Estimates, from a fitted model

For each compound: ML-estimated fundamental band gap [eV]; ML-estimated bulk modulus K [GPa]; ML-estimated average volume per atom [Å³]
Cu0.27Zn0.73SeO3 3.0 45 13.5
Ga0.88In0.12As0.079Sb0.921 0.60 57 29
Al0.7In0.3As0.75Sb0.25 1.6 66 26
Li2HfSeO6 4.3 120 10.5
Pd3S2Se4 0.63 41 21
Cs2NaVBr6 2.2 16 33
RbZnCr2BiSe6 0.9 36 25
YTlSe2 1.5 42 28
Ni0.3Co0.7O 3.0 170 9.5
Cs0.2Na0.8Sb3F10 5.1 22 16.5
H5CS0.8Se0.2O5F3 6.0 13 10.8
La1.45Ti0.55O2.28N0.66 2.2 130 14.5
BrK0.15Li0.85 7.2 22 24
Ba1.84Li0.16TeO 2.9 40 30
ScSbN2S 1.9 78 16.2
ZrK2S3 2.5 27 27